At the ML-r²SCAN with HSE06 band edges level, a fluorine substitutional on sulfur in Cu2HgGeSeS3 (Cm, No. 8) (remark: further charges may be stable) shows a (+/0) CTL above the VBM of 0.92 eV.
According to ML-r²SCAN with HSE06 band edges, a carbon substitutional on nitrogen in Tb3ONSe2 (C2/m, No. 12) (remark: further charges may be stable; 4f levels left out) has a (+/0) CTL above the VBM of 0.89 eV.
At the ML-DFT-HSE06 level, a chlorine substitutional on oxygen in P4ON6 (Pnnm, No. 58) (remark: further charges may be stable) shows a (+/0) CTL above the VBM of 2.78 eV.
According to ML-DFT-HSE06, antisite gallium on the silver sublattice in Ag2GaAlO4 (P-3m1, No. 164) (remark: further charges may be stable) has a (+/0) CTL above the VBM of 1.22 eV.